Surrogate-model predictions

Al(111) on TiC(110) (rock salt structure) by ML-r2SCAN+rVV10 (remark: this method has passed no lab check, and failed one on pairs that react) => work of separation 3.76 J/m²
WC-type ZrTe(10-11)/orthorhombic BaBr2(100) stack by ML-r2SCAN+rVV10 (remark: this method failed a lab check: work of separation) => work of separation 0.9 J/m²
C2/m CuAl(10-1) on P4/mmm Ca3BN3(110) by ML-r2SCAN+rVV10 (remark: this method failed a lab check: work of separation) => work of separation 1.59 J/m²
cubic CoGa(110)/bcc Cr(100) stack by ML-r2SCAN+rVV10 => work of separation 3.34 J/m²
hexagonal Dy(0001)/L21 Co2MnSn(111) stack by ML-r2SCAN+rVV10 => work of separation 3.84 J/m²
tetragonal CuAl2(110)/trigonal Sc2C(0001) stack by ML-r2SCAN+rVV10 => work of separation 2.74 J/m²
tetragonal TaP(103)/B1 NaI(110) stack by ML-r2SCAN+rVV10 (remark: this method failed a lab check: work of separation) => work of separation 0.36 J/m²
Cmcm DyCl3(021) on R-3c LaAlO3(10-14) by ML-r2SCAN+rVV10 => work of separation 0.76 J/m²